ML estimates for real and hypothetical materials (not calculations):

1. orthorhombic Pt<sub>5</sub>Zn<sub>5</sub>Ca<sub>2</sub> (Pmmm): ML-r²SCAN ħω_p 5.21 eV
2. monoclinic CuAgYTe<sub>3</sub> (P2<sub>1</sub>/m): ML-r²SCAN+rVV10 ħω_p 2.30 eV
3. tetragonal Sn<sub>4</sub>ZnFe<sub>3</sub>La<sub>2</sub> (P-4m2): ML-r²SCAN ħω_p 1.77 eV
4. Nb3Te4 (P63/m): ML-r²SCAN ħω_p 1.62 eV
5. Sc2TiB4Ge4 (Immm): ML-r²SCAN ħω_p 3.89 eV
6. orthorhombic Co<sub>6</sub>Cr<sub>9</sub>Ge<sub>2</sub>BAs (Pmmm): ML-r²SCAN ħω_p 1.93 eV
7. Y28CoSb21IrPd28 (P4/nbm): ML-r²SCAN ħω_p 2.05 eV
8. tetragonal Ga<sub>6</sub>PdLa (P4/mmm): ML-r²SCAN ħω_p 4.81 eV